## YCu5 on a Si(111) substrate
ML-r2SCAN meta-GGA results
areal energy density of the interface: 0.3 J m⁻²

## TaPt3 on an InGaAs2(110) substrate
ML-r2SCAN meta-GGA results
areal energy density of the interface: 0.9 J m⁻²

## YAu on an AlSb(001) substrate
ML-r2SCAN meta-GGA results
areal energy density of the interface: 0.0 J m⁻²

## Pt3In on a GaAs(110) substrate
ML-r2SCAN meta-GGA results
areal energy density of the interface: 0.3 J m⁻²

## MgRh on a BeTe(110) substrate
ML-r2SCAN meta-GGA results
areal energy density of the interface: 0.0 J m⁻²

## VGe2 on a ZnS(110) substrate
ML-r2SCAN meta-GGA results
areal energy density of the interface: 1.1 J m⁻²

## BaGe on a SiGe(001) substrate
ML-r2SCAN meta-GGA results
areal energy density of the interface: 0.3 J m⁻²

## Cr3Ga on a Ge(110) substrate
ML-r2SCAN meta-GGA results
areal energy density of the interface: 1.5 J m⁻²

## Y2C on ZnTe(001)
ML-r2SCAN meta-GGA results
areal energy density of the interface: -1.1 J m⁻²

## Zr5Pb3 on a GaP(001) substrate
ML-r2SCAN meta-GGA results
areal energy density of the interface: -0.5 J m⁻²

## Ni2In on a diamond(111) substrate
ML-r2SCAN meta-GGA results
areal energy density of the interface: 3.2 J m⁻²

## Zr2Rh on In2AsP(001)
ML-r2SCAN meta-GGA results
areal energy density of the interface: -0.7 J m⁻²